Machine-learning estimates, not calculations

Calculations on Fd-3m LaRh2(100) on I4/mmm Pt2Si(100) with surrogate r2SCAN+rVV10 yield a work of separation of 3.08 J/m².

With surrogate r2SCAN+rVV10, we obtain for trigonal Ta$_{2}$C(0001) with an orthorhombic Ir$_{2}$Si(010) overlayer a work of separation of 6.09 J/m².

With surrogate r2SCAN+rVV10, we obtain for hexagonal Hf(0001) with a tetragonal MnIr(110) overlayer a work of separation of 4.88 J/m².

Calculations on cubic RhSi(110) with a hexagonal Ho(10$\bar{1}$1) overlayer with surrogate r2SCAN+rVV10 yield a work of separation of 3.56 J/m².

Calculations on cubic CdTe(111)B with a cubic ScPd$_{3}$(111) overlayer with surrogate r2SCAN+rVV10 (remark: this method failed a lab check: work of separation) yield a work of separation of 1.58 J/m².

Calculations on L21 Co$_{2}$FeAl(111) with a cubic FeCo(110) overlayer with surrogate r2SCAN+rVV10 yield a work of separation of 4.55 J/m².

With surrogate r2SCAN+rVV10, we obtain for anti-ThCr2Si2-type La$_{2}$BiO$_{2}$(101) with a B2 VTc(111) overlayer a work of separation of 2.56 J/m².

Calculations on tetragonal CuGaTe$_{2}$(110) with a tetragonal Na$_{2}$HgO$_{2}$(001) overlayer with surrogate r2SCAN+rVV10 yield a work of separation of 0.23 J/m².